ML estimates for possibly hypothetical materials (not simulated directly):

| Compound | Space group | Case | Functional | Remark | Result |
|---|---|---|---|---|---|
| potassium niobate/YIn0.75Lu0.25O3 interface, (001) orientation, at the in-plane lattice constant of Y0.5Bi0.5Sc0.5Lu0.5O3 | - | - | an ML model of a dielectric-dependent hybrid+SOC | this method failed a lab check | band offset VBM(first layer) − VBM(second layer) 0.1 eV |
| TiPtCuGa | F-43m | - | ML-r2SCAN | - | plasma energy 2.5 eV |
| Ag2MgGeS4 | I-4, no. 82 | vanadium at the magnesium position | ML-HSE06 | further charges may be stable | (0/1-) defect level above the top of the valence band 2.6 eV |
| melt-quenched amorphous As14Sb61Se25 (at.%) | - | - | ML-r2SCAN+rVV10 | a learned potential made the glass | modulus of elasticity 29 GPa |
| RaHfS3 | Pnma, no. 62 | - | ML-r2SCAN and r2SCAN+rVV10 | - | static dielectric constant ε_0 48 |
| Ti2Nd4C5 | R-3m, no. 166 | - | ML-r2SCAN, quasi-harmonic to first order | - | r2SCAN-calculated average linear thermal expansivity at T = 300 K 8 ppm/K |
| CuMgMo2N3 | P-3m1, no. 164 | Mo and Mg on each other's sites, charge: 0 | ML-r2SCAN | - | energy required to interchange two atoms on nearby lattice sites 2.8 eV |
| melt-quenched amorphous Ge46Sb34Te20 (at.%) | - | - | ML-r2SCAN with HSE06's shift | a learned potential made the glass; this method failed a lab check | predicted Tauc gap 0.3 eV |
| CaRh4B4 | P42/n, no. 86 | - | ML-r2SCAN | - | E_f -0.6 eV/atom |
| TaMoN–AlGaN2(0001) interface | - | - | ML-r2SCAN with HSE06 band edges | this method failed a lab check | Schottky barrier Φ_n 1.4 eV |
| Ca3Zn2O5 | P3m1 | - | ML-r2SCAN | - | E_f -2.5 eV/atom |
| amorphous Hf47Ta33Y20 oxide | - | - | ML-r2SCAN+rVV10 | a learned potential made the glass | modulus of elasticity 124 GPa |
| aluminum titanate | Pmmn, no. 59 | - | ML-r2SCAN, quasi-harmonic to first order | - | r2SCAN-calculated average linear thermal expansivity at T = 300 K 7 ppm/K |
| melt-quenched amorphous (In2O3)0.56(Li2O)0.44 | - | - | ML-r2SCAN+rVV10 | a learned potential made the glass | modulus of elasticity 95 GPa |
| Zn3Be4O7 | P21, no. 4 | zinc-site vacancy (V_Zn) | ML-HSE06 | further charges may be stable | (1+/0) defect level above the top of the valence band 0.5 eV |
| BaAgGe | Imm2 | - | ML-r2SCAN | - | plasma energy 2.0 eV |